thulium niobate on 4H-SiC was studied in ML-r²SCAN with hybrid band edges (remark: a learned potential made the glass; this method failed a lab check; 4f levels left out), where its electron barrier equals -0.2 eV.

Within ML-r²SCAN with HSE06's shift, amorphous Bi96Zr4 oxide (remark: a learned potential made the glass; this method failed a lab check) is found to have an estimated Tauc gap of 3.0 eV.

amorphous 36.1Nb2O5-63.9SiO2 (mol%) was studied in ML-r²SCAN+rVV10 (remark: a learned potential made the glass), where its density equals 3.2 g/cm³.

Within ML-HSE06 + SOC, ZnSe0.5625Te0.4375/Ge on Si(001) (remark: this method failed a lab check) is found to have a hole barrier from the first layer into the second of -0.9 eV.

ZnNiPtF6 in P312 was studied in ML-r²SCAN+U, where its bulk modulus equals 106 GPa.

βII-lithium orthovanadate was studied in ML-r²SCANh, where its energy of formation equals -2.6 eV per atom.

A neutral N monovacancy (V_N) in antiperovskite Ti3AlN (nitrogen chemical potential at its upper limit) was studied in ML-r2SCAN, where its defect formation energy equals 4.0 eV.

Within ML-HSE06, a neutral O monovacancy (v_O) in V2SiO5 in Fddd (oxygen chemical potential at its upper limit) is found to have a defect formation energy of 5.6 eV.

The (112) surface of TiMoRh6 in P4/mmm was studied in ML-r2SCAN, where its work function equals 4.9 eV.

Within ML-r2SCAN, Ce6N5 in C2/m is found to have a resistivity at 300 K of 63 μΩ cm.

Within ML-r²SCAN+rVV10 with HSE06 band edges, a Mg atom occupying an Al lattice site (Mg_Al) in Ag2GaAlSe4 in I-4 (defect formation energy minimized over growth conditions) (remark: further charges may be stable) is found to have a formation energy with Fermi level in mid gap of 0.3 eV.

SrSc2Si9 in R-3m was studied in ML-r2SCAN, where its plasma frequency equals 3.3 eV.

Within ML-HSE06 + SOC, the InxAl1−xAs (x = 0.25)/InxAl1−xP (x = 0.5) heterojunction on a (001) GaSb substrate (remark: this method failed a lab check) is found to have a hole barrier from the first layer into the second of 0.2 eV.

Within an ML model of a dielectric-dependent hybrid + SOC, the calcium zirconate/potassium niobate heterojunction on a (001) PbHf0.75Sn0.25O3 substrate (remark: this method failed a lab check) is found to have an electron barrier from the first layer into the second of -2.7 eV.

amorphous Al57Zr43 oxynitride with 11% N was studied in ML-r²SCAN with HSE06's shift (remark: a learned potential made the glass; this method failed a lab check), where its estimated Tauc gap equals 4.4 eV.

Within ML-HSE06, RbAlV2P2O12 in P422 is found to have an electronic permittivity of 2.9.